1. trigonal Cu2GaZnY3GeO10 (P-3m1): ML-HSE clamped-ion dielectric permittivity ε(∞) 4.04
2. orthorhombic CdMg3Te4 (Pmn21): ML-r²SCAN clamped-ion permittivity ε∞ computed with the r2SCAN functional 5.42
3. monoclinic IrTiYO6 (C2/c): ML-r²SCAN clamped-ion permittivity ε∞ computed with the r2SCAN functional 7.57
4. monoclinic Ga3InZn14O20 (P21/m): ML-HSE clamped-ion dielectric permittivity ε(∞) 3.75